Estimates, from a fitted model

Columns: ML-estimated fundamental band gap [electronvolts]; ML-estimated bulk modulus K [GPa]; ML-estimated Debye temperature [K]
Cr₆SiAg₂S₁₂ = 1.39 84 315
BaCrPbSe3F = 1.16 38.7 187
Ho₂ZnS₄ (holmium zinc sulfide) = 2.83 73 277
La4HfSO7 = 3.77 122 368
SmScN₂ (samarium scandium nitride) = 1.31 185 578
Tl₂LaP₂O₇ = 4.35 49.7 264
B₅GaS = 3.01 151 877
Li0.98Zn0.05Ga0.02Ge1.95N3 = 3.83 138 634